However they are worded, all statements below give machine-learned estimates of the named method's results, not calculations or measurements. Some random noise has been added.

ML-predicted r2SCAN | Bi substituting for Si sitting between the Ta2B (relaxed from COD 1511330) film and the Si(111) surface (remark: an idealized interface) | best-site segregation energy | -0.8 eV
For interstitial Zn located at the Si(001)/amorphous ErLaO3 boundary (remark: an idealized interface; a learned potential made the glass), the segregation energy (negative when the best interface site is more stable than a site inside the semiconductor) expected from ML-predicted r2SCAN is -2.0 eV.
The interfacial segregation energy for a single Al atom replacing Si where ZrMo2 meets Si(111) (remark: an idealized interface), according to ML-predicted r2SCAN, is -1.4 eV.
With exchange and correlation described by ML-predicted r2SCAN, the segregation energy (energy change on moving the dopant from inside the semiconductor to its most stable interface site) for the amorphous Y0.8Sr0.2O1.4/Si(001) heterointerface hosting substitutional P (remark: an idealized interface; a learned potential made the glass) is about -0.34 eV.
At the ML-predicted r2SCAN level, the segregation energy (energy change on moving the dopant from inside the semiconductor to its most stable interface site) for one Pt atom in an interstitial position at the Si(001) face beneath a layer of Zn (remark: an idealized interface) is about -2.3 eV.
In the ML-predicted r2SCAN description of Bi occupying one Si site at the junction of CaGe and Si(110) (remark: an idealized interface), the segregation energy (negative when the best interface site is more stable than a site inside the semiconductor) is -1.4 eV.
